Learned estimates of DFT results for known or invented materials (not first-principles results)

Li dissolved in Co (hcp) at 550 K by ML-r2SCAN -> grain boundary segregation free energy -0.20 eV
tetragonal Zr3NbTe3As3 [I4mm] by ML-r2SCAN -> ħω_p 3.00 eV
orthorhombic BaNi4As2 [Cmmm] by ML-r2SCAN -> incompressibility 84 GPa
tetragonal BaTiN2 [P4/nmm] by ML-r2SCAN+rVV10 -> ΔE_f -1.59 eV/atom
tetragonal Fe4CuAg3Pt24 [P4/mmm] by ML-r2SCAN -> ħω_p 4.73 eV
cubic Mg7In [Fm-3m] by ML-r2SCAN -> room-temperature resistivity 6.5 μΩ-cm
AgScP2S6 [P-31c] by ML-r2SCAN and r2SCAN+rVV10 -> ion-clamped dielectric constant 6.09
La3As2 [R-3m], (0001) surface by an ML model of the study of adsorption in HSE06+D4 (starting from r2SCAN's structures) -> energy of adsorption of OH from the D4-corrected HSE06 hybrid functional -2.79 eV
Pt on ZnO(10-10) by ML-r2SCAN with HSE06 band edges (remark: this method failed a lab check) -> n-type SBH 0.64 eV
Al0.1875Ga0.8125Sb–In0.6875Al0.25Ga0.0625P0.375Sb0.625 heterointerface, (001) orientation, at the in-plane lattice constant of GaSb by ML-HSE06 + spin-orbit coupling (remark: this method failed a lab check) -> valence-band offset (Al0.1875Ga0.8125Sb minus In0.6875Al0.25Ga0.0625P0.375Sb0.625) 0.23 eV
a-Al0.8Hf0.2O1.6 on top of In2AsP by ML-r2SCAN with hybrid band edges (remark: a learned potential made the glass; this method failed a lab check) -> conduction band offset (barrier for electrons) 3.31 eV
Ca24Zn6Ga3Ni7 [I-43d] by ML-r2SCAN -> ħω_p 1.75 eV